* ScSe (scandium monoselenide) in Pm-3m: ML-r2SCAN+rVV10 plasma energy ħω_p 4.34 eV
* intermetallic Ta6MnSn2 in P-62m: ML-r2SCAN plasma energy ħω_p 2.87 eV
* lutetium titanium silver carbide (Lu2Ti4Ag4C11) in Pca2_1: ML-r2SCAN plasma energy ħω_p 2.59 eV
* intermetallic SrZnAuTa2 in Imm2: ML-r2SCAN plasma energy ħω_p 3.74 eV
* ordered YMg0.8Zn0.2 in P4/mmm: ML-r2SCAN plasma energy ħω_p 3.01 eV
* Ca4Y8Sb9P in C2: ML-r2SCAN+rVV10 plasma energy ħω_p 1.42 eV
* intermetallic Mg3In5 in Pmm2: ML-r2SCAN plasma energy ħω_p 7.84 eV
* Sr2MgZn6 in Pbca: ML-r2SCAN plasma energy ħω_p 3.97 eV
* strontium copper iodide (Sr2CuI6) in I4/mmm: ML-r2SCAN plasma energy ħω_p 1.88 eV
* BaSiAgHgPt8Au2 in Cm: ML-r2SCAN plasma energy ħω_p 3.38 eV
* barium iron arsenide (BaFeAs) in P4/nmm: ML-r2SCAN+rVV10 plasma energy ħω_p 1.23 eV
* Ba6In5 in Immm: ML-r2SCAN plasma energy ħω_p 2.17 eV
* intermetallic ScCu3Zn2 in P6_3/mmc: ML-r2SCAN plasma energy ħω_p 5.35 eV
* La2As2Si in C2/m: ML-r2SCAN plasma energy ħω_p 1.94 eV
* intermetallic Pt2RuGa in P-3m1: ML-r2SCAN plasma energy ħω_p 5.89 eV
* Ba4Sr4InAgAu6 in P3m1: ML-r2SCAN plasma energy ħω_p 2.27 eV